According to ML-r²SCAN, tetragonal Ag₄VF in P4/mmm has a shear modulus of elasticity of 30 GPa.

At the ML-r²SCAN+D4 level, Ti2Mn4Fe6Si11 in P1 shows a shear modulus of elasticity of 118 GPa.

At the ML-r²SCAN level, Sr2Ni5Pd12 in R-3m shows a shear modulus of elasticity of 51 GPa.

According to ML-r²SCAN+rVV10, tetragonal Mn₄Bi₂O in I4/mmm has a shear modulus of elasticity of 25 GPa.

According to ML-r²SCAN+rVV10, orthorhombic HgMg₃O₂F₄ in Ibca has a shear modulus of elasticity of 48 GPa.

At the ML-r²SCAN level, orthorhombic LaMg₂AlSi in Imm2 shows a shear modulus of elasticity of 43 GPa.

According to ML-r²SCAN, monoclinic In₂Si₇C₂O₁₃ in C2/c has a shear modulus of elasticity of 42 GPa.

At the ML-r²SCAN level, tetragonal BaPd₂GaAl in P4/nmm shows a shear modulus of elasticity of 17 GPa.

According to ML-r²SCAN, RhRu4Ge in C2/m has a shear modulus of elasticity of 142 GPa.

According to ML-r²SCAN+rVV10, rhombohedral Ba₃La₃YTa₂Te₁₂ in R3̄m has a shear modulus of elasticity of 19 GPa.

According to ML-r²SCAN, rhombohedral Co₁₅Al₁₃ in R3̄ has a shear modulus of elasticity of 115 GPa.

According to ML-r²SCAN, tetragonal LaNi₂SbAs in P4/nmm has a shear modulus of elasticity of 51 GPa.

According to ML-r²SCAN, rhombohedral Zn₁₈CoPt₂Rh₁₇ in R3̄m has a shear modulus of elasticity of 81 GPa.

According to ML-r²SCAN, Li4PdH6 in R-3c has a shear modulus of elasticity of 24 GPa.

According to ML-r²SCAN+rVV10, tetragonal CsCoAs in P4/nmm has a shear modulus of elasticity of 12 GPa.

According to ML-r²SCAN+rVV10, orthorhombic LiCuS in Pnma has a shear modulus of elasticity of 29 GPa.

According to ML-r²SCAN+rVV10, monoclinic Ta₁₁Cr₄ in P2₁/c has a shear modulus of elasticity of 74 GPa.

At the ML-r²SCAN level, monoclinic Cs₆Rb₂HfSnO₈ in Pc shows a shear modulus of elasticity of 11 GPa.

At the ML-r²SCAN level, monoclinic La₄IrO₇ in C2/m shows a shear modulus of elasticity of 52 GPa.

At the ML-r²SCAN+rVV10 level, trigonal Mn₃Te₄MoW₄S₁₂ in P3m1 shows a shear modulus of elasticity of 30 GPa.

According to ML-r²SCAN+rVV10, tetragonal Sr₅Sb₃F in I4/mcm has a shear modulus of elasticity of 25 GPa.

According to ML-r²SCAN, ScCo6Ni2W in Fm-3m has a shear modulus of elasticity of 81 GPa.

According to ML-r²SCAN, monoclinic CuNiRu₉Pt₈ in C2/m has a shear modulus of elasticity of 135 GPa.

According to ML-r²SCAN, Na6BiAsO6 in Fmm2 has a shear modulus of elasticity of 28 GPa.